Q: What does ML-r2SCAN give for CuRh₃Fe₂ (space group P-3m1)?
A: The figure of merit ρ_0λ is 13.9 ×10⁻¹⁶ Ω m².

Task: estimate the ML-r2SCAN result for Al₂InPd₈ (space group C2/m).
Answer: figure of merit ρ_0λ 12.8 ×10⁻¹⁶ Ω m²

Task: estimate the ML-r2SCAN result for Zr3Ru2Si (space group P4/mmm).
Answer: figure of merit ρ_0λ 20.3 ×10⁻¹⁶ Ω m²

Q: What does ML-r2SCAN give for Ni₄Y₂GeSi₃ (space group P-4m2)?
A: The figure of merit ρ_0λ is 11.1 ×10⁻¹⁶ Ω m².

Task: estimate the ML-r2SCAN result for Y8As3N5 (space group R-3m).
Answer: figure of merit ρ_0λ 192 ×10⁻¹⁶ Ω m²

Task: estimate the ML-r2SCAN result for GaRhCoNb (space group F-43m).
Answer: figure of merit ρ_0λ 131 ×10⁻¹⁶ Ω m²

Task: estimate the ML-r2SCAN result for Au₁₂Sr (space group I4/mmm).
Answer: figure of merit ρ_0λ 17.6 ×10⁻¹⁶ Ω m²

Task: estimate the ML-r2SCAN result for Y₁₃C₆₇ (space group P-1).
Answer: figure of merit ρ_0λ 23.7 ×10⁻¹⁶ Ω m²

Task: estimate the ML-r2SCAN result for C₂Ni₁₅Cu₂ (space group I422).
Answer: figure of merit ρ_0λ 14.5 ×10⁻¹⁶ Ω m²

Task: estimate the ML-r2SCAN result for Mg3V4Si4 (space group Immm).
Answer: figure of merit ρ_0λ 31.8 ×10⁻¹⁶ Ω m²

Q: What does ML-r2SCAN give for Ga₃Ag₄Sr₂Ge (space group P-4m2)?
A: The figure of merit ρ_0λ is 14.9 ×10⁻¹⁶ Ω m².

Task: estimate the ML-r2SCAN result for Sn₈V₃Te₃ (space group P-3).
Answer: figure of merit ρ_0λ 51.0 ×10⁻¹⁶ Ω m²

Task: estimate the ML-r2SCAN result for Au₂Ru₂MnAc₂O₁₁ (space group Amm2).
Answer: figure of merit ρ_0λ 146 ×10⁻¹⁶ Ω m²

Task: estimate the ML-r2SCAN result for La6CuAl2 (space group P-62m).
Answer: figure of merit ρ_0λ 24.1 ×10⁻¹⁶ Ω m²

Q: What does ML-r2SCAN give for SnIn₅Ba₅ (space group P-6m2)?
A: The figure of merit ρ_0λ is 51.2 ×10⁻¹⁶ Ω m².

Task: estimate the ML-r2SCAN result for Hf4Pb2C3 (space group R-3m).
Answer: figure of merit ρ_0λ 16.8 ×10⁻¹⁶ Ω m²